Values estimated by a neural network for known or invented materials

| Formula | Space group | Case | Functional | Result |
|---|---|---|---|---|
| Rb₂Mg₂S₃ | C2/c | - | ML-r2SCAN+rVV10 | direction-averaged phonon thermal conductivity of the isotopically pure crystal at 300 K from the Boltzmann transport equation with r2SCAN 1.22 W/(m K) |
| ThSiO4 | Cm | - | ML-r²SCAN | direction-averaged phonon thermal conductivity of the isotopically pure crystal at 300 K from the Boltzmann transport equation with r2SCAN 4.9 W/(m K) |
| Sr3Al3TaSi2O14 | P321 | at 300 K | ML-r²SCAN | kL (no isotope scattering) 2.84 W/(m K) |
| Be2CSiN4 | Pmn21 | temperature: 300 | ML-r²SCAN | direction-averaged phonon thermal conductivity of the isotopically pure crystal at 300 K from the Boltzmann transport equation with r2SCAN 131 W/(m K) |